Estimated by a model fitted to DFT

formula & theory & remark & result \\
\hline
hexagonal Ti(10-11)/B2 NdZn(100) interface & ML-r2SCAN+rVV10 & - & work per unit area to separate the interface into two free surfaces 3.18 J m-2 \\
hexagonal ZrNi3(10-10)/orthorhombic Ca3VN3(001) interface & ML-r2SCAN+rVV10 & this method failed a lab check: work of separation & work per unit area to separate the interface into two free surfaces 2.45 J m-2 \\
Pm-3n Nb3Sn(110) on Cmcm ScGe(010) & ML-r2SCAN+rVV10 & - & work per unit area to separate the interface into two free surfaces 3.07 J m-2 \\
cubic Mo3Ge(100)/tetragonal BaMoO4(001) interface & ML-r2SCAN+rVV10 & this method failed a lab check: work of separation & work per unit area to separate the interface into two free surfaces 1.13 J m-2 \\
CrSi2-type TaGe2(10-11)/tetragonal HfH2(112) interface & ML-r2SCAN+rVV10 & - & work per unit area to separate the interface into two free surfaces 2.59 J m-2 \\
tetragonal NbRu(110)/orthorhombic ZnCl2(010) interface & ML-r2SCAN+rVV10 & this method failed a lab check: work of separation & work per unit area to separate the interface into two free surfaces 1.65 J m-2 \\
cubic PtAl(100)/orthorhombic Hf3AlN(021) interface & ML-r2SCAN+rVV10 & - & work per unit area to separate the interface into two free surfaces 3.54 J m-2 \\
orthorhombic Cu2GeTe3(101)/post-perovskite CaPtO3(010) interface & ML-r2SCAN+rVV10 & this method failed a lab check: work of separation & work per unit area to separate the interface into two free surfaces 1.39 J m-2 \\
Fm-3m LaTe(100) on I4/mmm Pt2Si(100) & ML-r2SCAN+rVV10 & - & work per unit area to separate the interface into two free surfaces 2.11 J m-2 \\
Zr(0001) deposited on RhSi(110) & ML-r2SCAN+rVV10 & this method has passed no lab check, and failed one on pairs that react & reversible work per unit area to separate the interface into two free surfaces 3.96 J m-2 \\
Pna21 BiInO3(010) on Pbam Ca2SnO4(010) & ML-r2SCAN+rVV10 & - & work per unit area to separate the interface into two free surfaces 1.71 J m-2 \\
tetragonal Pd4Se(100)/rhombohedral RbHoSe2(10-14) interface & ML-r2SCAN+rVV10 & this method failed a lab check: work of separation & work per unit area to separate the interface into two free surfaces 1.31 J m-2 \\
CaF2-type NiSi2(110)/tetragonal Ba3SiO5(112) interface & ML-r2SCAN+rVV10 & this method failed a lab check: work of separation & work per unit area to separate the interface into two free surfaces 0.46 J m-2 \\
H-phase Ti2AlN(0001)/orthorhombic CaTi2O4(010) interface & ML-r2SCAN+rVV10 & - & work per unit area to separate the interface into two free surfaces 4.08 J m-2 \\
orthorhombic PdSi(111)/tetragonal SnO2(100) interface & ML-r2SCAN+rVV10 & this method failed a lab check: work of separation & work per unit area to separate the interface into two free surfaces 1.9 J m-2 \\
tetragonal SnO(001)/chalcopyrite CuAlTe2(001) interface & ML-r2SCAN+rVV10 & - & work per unit area to separate the interface into two free surfaces 0.25 J m-2 \\
TiAl3-type NbGa3(101)/rhombohedral BaSnF6(01-12) interface & ML-r2SCAN+rVV10 & this method failed a lab check: work of separation & work per unit area to separate the interface into two free surfaces 0.59 J m-2 \\
Cu3Au-type NbIr3(111)/MAX-phase Ti2GaN(0001) interface & ML-r2SCAN+rVV10 & - & work per unit area to separate the interface into two free surfaces 5.83 J m-2 \\
I4/mcm Zr2Ni(101) on I41/amd Mo2N(100) & ML-r2SCAN+rVV10 & - & work per unit area to separate the interface into two free surfaces 3.49 J m-2 \\
α-Co2Si(100)/orthorhombic CsCuO(100) interface & ML-r2SCAN+rVV10 & this method failed a lab check: work of separation & work per unit area to separate the interface into two free surfaces 1.2 J m-2 \\
cubic C(110)/hexagonal CaAgAs(0001) interface & ML-r2SCAN+rVV10 & - & work per unit area to separate the interface into two free surfaces 1.56 J m-2 \\
α-V3S(100)/hexagonal Ru(0001) interface & ML-r2SCAN+rVV10 & - & work per unit area to separate the interface into two free surfaces 4.34 J m-2 \\
tetragonal Ti5Se4(100)/cubic PbS(110) interface & ML-r2SCAN+rVV10 & this method failed a lab check: work of separation & work per unit area to separate the interface into two free surfaces 0.46 J m-2 \\
tetragonal CuAlSe2(103)/palmierite-type Ba3P2O8(0001) interface & ML-r2SCAN+rVV10 & - & work per unit area to separate the interface into two free surfaces 0.39 J m-2 \\
hexagonal ZrB2(11-20)/monoclinic NbSe3(10-1) interface & ML-r2SCAN+rVV10 & - & work per unit area to separate the interface into two free surfaces 1.32 J m-2 \\
rhombohedral CaCN2(11-20)/rhombohedral AgScO2(0001) interface & ML-r2SCAN+rVV10 & - & work per unit area to separate the interface into two free surfaces 1 J m-2 \\
Pnma Cr3C(010) on P63/mmc Cd(0001) & ML-r2SCAN+rVV10 & - & work per unit area to separate the interface into two free surfaces 2.85 J m-2 \\
cubic HfRu(100)/cubic CdF2(111) interface & ML-r2SCAN+rVV10 & this method failed a lab check: work of separation & work per unit area to separate the interface into two free surfaces 3.04 J m-2 \\
body-centered cubic Ta(110)/cubic YIr2(111) interface & ML-r2SCAN+rVV10 & - & work per unit area to separate the interface into two free surfaces 4.2 J m-2 \\
Ir(111) deposited on Mo2N(001) & ML-r2SCAN+rVV10 & this method has passed no lab check, and failed one on pairs that react & reversible work per unit area to separate the interface into two free surfaces 4.17 J m-2 \\
Cd(0001) deposited on Bi2O3(010) & ML-r2SCAN+rVV10 & this method failed a lab check: a work of adhesion's change between two substrates & reversible work per unit area to separate the interface into two free surfaces 0.47 J m-2 \\
body-centered cubic Mo(110)/cubic TmAu(110) interface & ML-r2SCAN+rVV10 & - & work per unit area to separate the interface into two free surfaces 3.3 J m-2 \\